crystal  theory  result
PtAs2(110) grown on MgB4(101), lattice match 3  ML-r2SCAN+rVV10 with HSE06 band edges  ΔEv (PtAs2 relative to MgB4) -0.8 eV
P-3m1 MgCl2(0001) on Pnma Cd2GeAs4(100)  ML-r2SCAN+rVV10 with HSE06 band edges  ΔEv (MgCl2 relative to Cd2GeAs4) -4.1 eV
Ca3SnO(110) grown on trigonal SiO2(10-10), lattice match 3  ML-r2SCAN+rVV10 with HSE06 band edges  ΔEv (Ca3SnO relative to SiO2) 5.6 eV
InSb(110) grown on InGaO3(11-20)  ML-r2SCAN+rVV10 with HSE06 band edges  ΔEv (InSb relative to InGaO3) 2.9 eV